Machine-learning estimates, not calculations

At the ML-r2SCAN+rVV10 level, R-3m SrSn2As2(0001) on R-3m Ti5Al2C3(0001) shows a work of separation (WoS) of 2 J/m².
According to ML-r2SCAN+rVV10, the hexagonal ScB2(11-20)/monoclinic ScAl3N4(010) [wurtzite (11-20)] interface (remark: this method failed a lab check: work of separation) has a work of separation (WoS) of 2.7 J/m².
At the ML-r2SCAN+rVV10 level, the cubic perovskite RbCaF3(110)/t-ZrO2(100) interface shows a work of separation (WoS) of 1.5 J/m².
At the ML-r2SCAN+rVV10 level, P63/mmc Er(0001) on I4/mmm ZrH2(101) shows a work of separation (WoS) of 2.3 J/m².
According to ML-r2SCAN+rVV10, the orthorhombic NbB(010)/orthorhombic CoB(001) interface has a work of separation (WoS) of 5 J/m².
At the ML-r2SCAN+rVV10 level, RuAl(110)/B-type pentoxide-type Ta2O5(100) (remark: this method failed a lab check: a work of adhesion's change between two substrates) shows an interfacial cleavage energy of 1.5 J/m².
According to ML-r2SCAN+rVV10, the hexagonal BaAg5(10-10)/tetragonal Cu2HgSiTe4(110) interface (remark: this method failed a lab check: work of separation) has a work of separation (WoS) of 1.6 J/m².
According to ML-r2SCAN+rVV10, Pm-3n W(100) on Fm-3m NaCl(100) (remark: this method failed a lab check: work of separation) has a work of separation (WoS) of 0.5 J/m².
At the ML-r2SCAN+rVV10 level, the tetragonal Hf2Si(101)/orthorhombic ScSi(010) interface shows a work of separation (WoS) of 2.2 J/m².
According to ML-r2SCAN+rVV10, the orthorhombic Si2CN4(100)/C54 RuAl2(111) interface has a work of separation (WoS) of 1.9 J/m².
At the ML-r2SCAN+rVV10 level, Y(0001)/thortveitite-type Y2Si2O7(111) (remark: this method failed a lab check: a work of adhesion's change between two substrates) shows an interfacial cleavage energy of 1.6 J/m².
At the ML-r2SCAN+rVV10 level, the orthorhombic BaZnOS(110)/cubic CsBr(110) interface shows a work of separation (WoS) of 0.6 J/m².
According to ML-r2SCAN+rVV10, R-3m CuGaO2(01-12) on F-43m GaSb(110) has a work of separation (WoS) of 0.7 J/m².
At the ML-r2SCAN+rVV10 level, the tetragonal NbRu(101)/cubic ScS(100) interface shows a work of separation (WoS) of 2 J/m².
At the ML-r2SCAN+rVV10 level, the ε-Ni3N(10-11)/cubic CuI(110) interface (remark: this method failed a lab check: work of separation) shows a work of separation (WoS) of 1.8 J/m².
At the ML-r2SCAN+rVV10 level, I4/m Ti4O5(101) on P21/m TaS3(10-1) shows a work of separation (WoS) of 2.9 J/m².
According to ML-r2SCAN+rVV10, the tetragonal Pt2Si(112)/rhombohedral RbDyO2(10-11) interface (remark: this method failed a lab check: work of separation) has a work of separation (WoS) of 1.2 J/m².
At the ML-r2SCAN+rVV10 level, R-3m PtCoO2(01-12) on Pnnm PtGe2(110) shows a work of separation (WoS) of 1.5 J/m².
According to ML-r2SCAN+rVV10, the tetragonal SrGa4(112)/tetragonal TiAl(001) interface has a work of separation (WoS) of 3.2 J/m².
According to ML-r2SCAN+rVV10, the orthorhombic Hf3AlN(001)/trigonal BeF2(10-11) interface (remark: this method failed a lab check: work of separation) has a work of separation (WoS) of 1.1 J/m².
At the ML-r2SCAN+rVV10 level, the cubic ZnAl2O4(100)/ReO3-type ScF3(100) interface shows a work of separation (WoS) of 2.5 J/m².
According to ML-r2SCAN+rVV10, the tetragonal CuMnAs(001)/trigonal SrMg2N2(0001) interface (remark: this method failed a lab check: work of separation) has a work of separation (WoS) of 1.6 J/m².
At the ML-r2SCAN+rVV10 level, Os(0001)/BaO-terminated cubic perovskite-type BaSnO3(001) (remark: this method failed a lab check: a work of adhesion's change between two substrates) shows an interfacial cleavage energy of 0.8 J/m².
According to ML-r2SCAN+rVV10, the tetragonal TiSb2(112)/foordite SnNb2O6(100) interface (remark: this method failed a lab check: work of separation) has a work of separation (WoS) of 1 J/m².
At the ML-r2SCAN+rVV10 level, the cubic LaPb3(100)/FeB-type TiB(001) interface shows a work of separation (WoS) of 2.3 J/m².
At the ML-r2SCAN+rVV10 level, the TaN(10-10) (P-6m2)/L12 PaIr3(100) interface shows a work of separation (WoS) of 3 J/m².
According to ML-r2SCAN+rVV10, the rhombohedral MgCN2(01-12)/orthorhombic BiTaO4(110) interface has a work of separation (WoS) of 1 J/m².
According to ML-r2SCAN+rVV10, the α-Ga(001)/tetragonal Mo2N(100) interface has a work of separation (WoS) of 2.5 J/m².
According to ML-r2SCAN+rVV10, the orthorhombic Y3Ge5(010)/tetragonal Ti5Te4(110) interface has a work of separation (WoS) of 0.9 J/m².
At the ML-r2SCAN+rVV10 level, the hexagonal CaIn2P2(10-10)/tetragonal LaOF(100) interface shows a work of separation (WoS) of 0.7 J/m².
At the ML-r2SCAN+rVV10 level, the hexagonal NiSb(10-10)/orthorhombic HfSi(001) interface shows a work of separation (WoS) of 1.8 J/m².
According to ML-r2SCAN+rVV10, the hexagonal YB2(10-11)/orthorhombic MgB4(001) interface (remark: this method failed a lab check: work of separation) has a work of separation (WoS) of 2.5 J/m².